Predictions of a model fitted to DFT for known or invented materials (not calculations):

We ran ML-r2SCAN on orthorhombic Ti4VSb4 [Pna21] and found that its estimated band gap is 0.00 eV.
When hexagonal HgGa2SeS3 [P-6] is calculated with ML-r2SCAN, the modulus of elasticity in shear is 20.4 GPa.
We ran ML-r²SCAN+rVV10 on Li5NCl2 [R-3m] and found that its electron effective mass is 0.48 m_0.
We ran ML-r2SCAN on a Ta3Si electrode on a-Al2O3, with 4.5 interfacial O atoms per nm² (remark: a learned potential made the glass; this method failed a lab check) and found that its eWF is 4.23 eV.
When a silicon atom occupying a carbon lattice site (Si_C) in monoclinic C15H18Cl2O [C2] is calculated with an ML model of the study of a defect (r²SCAN, against HSE06's band edges) (remark: further charges may be stable), the defect formation energy at mid-gap under the most favorable growth conditions is 2.91 eV.
We ran ML-r²SCAN+rVV10 with HSE06 band edges on a calcium atom occupying a gold lattice site (Ca_Au) in trigonal PbLuAuS3 [P-3m1] (remark: further charges may be stable) and found that its charge-state transition level (+/0) referenced to the VBM is 1.68 eV.
We ran ML-HSE06+SOC on the junction between In0.3125Ga0.6875As0.5P0.5 and ZnTe0.3125Se0.6875 grown on GaAs(001) (remark: this method failed a lab check) and found that its conduction band offset (ZnSe0.6875Te0.3125 relative to In0.3125Ga0.6875As0.5P0.5) is 0.25 eV.
When cubic lutetium oxide (110) with a cubic cobalt monosilicide (111) overlayer is calculated with ML-r²SCAN+rVV10 with HSE06 band edges (remark: this method failed a lab check), the Ec − EF at the interface is 2.01 eV.